Q: What does ML-r2SCAN meta-GGA give for the a-SiO2/a-HfO2 heterostructure with a ternary oxide interlayer of 75 cation% Al and 25 cation% Y (remark: a learned potential made the glass; this method failed a lab check; the HfO2 is largely crystalline)?
A: The threshold shift is -0.021 V.

Q: What does ML-r2SCAN meta-GGA give for Pt8Al2Ge [I4/mmm, No. 139]?
A: The formation energy is -0.61 eV per atom.

Q: What does ML-r2SCAN meta-GGA give for ordered Hf0.25Zr0.75Zn [P4/mmm, No. 123]?
A: The plasma frequency is 1.86 eV.

Q: What does ML-r2SCAN on a learned potential's paths give for Mo migration by the interstitial mechanism in Ta2MoC2 [Cm] (path: the easiest)?
A: The migration barrier is 0.84 eV.

Task: estimate the ML-r2SCAN meta-GGA result for the CuZn/AlGaAs2(110) interface.
Answer: interface energy 1.04 J/m²

Task: estimate the ML-r2SCAN+rVV10 result for Zn0.87B0.13O0.144N0.614 glass (remark: a learned potential made the glass).
Answer: formation energy -0.56 eV/atom

Q: What does ML-r2SCAN+rVV10 give for the (111) Ba20Ga3Au16 surface [Fmmm, No. 69]?
A: The work function is 2.37 eV.

Task: estimate the ML-r2SCAN meta-GGA result for MoSeO6 [Cmcm, No. 63].
Answer: electronic permittivity 5.45

Q: What does ML-HSE06+SOC give for In0.3125Ga0.6875Sb/Ga0.25Al0.75Sb on InP(001) (remark: this method failed a lab check)?
A: The hole barrier from the first layer into the second is 0.46 eV.

Q: What does ML-HSE06 hybrid DFT give for MnHf2S4 [C2/m, No. 12]?
A: The predicted band gap is 0.00 eV.

Q: What does ML-r2SCANh give for K4Zn2Sn6Ge9Pb6 [P4_2/mmc, No. 131]?
A: The predicted band gap is 0.61 eV.

Q: What does ML-r2SCAN+rVV10 give for Li(100) deposited on Bi2Se3(0001) (remark: this method failed a lab check)?
A: The work of separation is 1.69 J/m².

Task: estimate the ML-r2SCAN meta-GGA result for the (111) surface of Cs7NaTi4Al3Cr [Fm-3m].
Answer: surface energy 0.16 J/m²

Q: What does ML-r2SCAN meta-GGA give for Ca3Gd5Y2Tl6Sb4 [Fm-3m]?
A: The shear modulus is 30.6 GPa.

Task: estimate the ML-r2SCAN+rVV10 result for 49.1ZnO-17.2Al2O3-28.2ZrO2-5.5In2O3 glass (mol%) (remark: a learned potential made the glass).
Answer: Young's modulus 116 GPa

Q: What does ML-r2SCAN+rVV10 give for bilayer NbTe2 (remark: this method failed a lab check)?
A: The work of separation is 0.452 J/m².

Task: estimate the ML-HSE06 hybrid DFT result for SrTl2P2 [P63/mmc].
Answer: predicted band gap 0.24 eV

Task: estimate the ML-HSE06 hybrid DFT result for Rb2ReS3 [C2/m, No. 12].
Answer: predicted band gap 1.97 eV

Task: estimate the ML-HSE06+D3 result for MnPo [F-43m].
Answer: formation energy -0.30 eV per atom

Q: What does ML-r2SCAN meta-GGA give for Sr2CuSn4Pd10 [P31m]?
A: The shear modulus is 27.6 GPa.

Q: What does ML-r2SCAN+rVV10 with HSE06 band edges give for a S_i center in Tl2S [P6_3/mmc, No. 194] (at the allowed chemical potentials that minimize its formation energy) (remark: further charges may be stable)?
A: The formation energy with Fermi level in mid gap is 0.83 eV.

Q: What does ML-r2SCAN+rVV10 give for the (11-20) surface of KAlSi3CS6 [R3m]?
A: The ionization energy is 5.39 eV.

Task: estimate the ML-HSE06 hybrid DFT result for NaLiMgF4 [Pnnm, No. 58].
Answer: predicted band gap 9.50 eV

Q: What does ML-r2SCAN+rVV10 with HSE06 band edges give for Pd(111) on BaO-ended BaTiO3(001) (cubic perovskite structure)?
A: The electron barrier is 2.38 eV.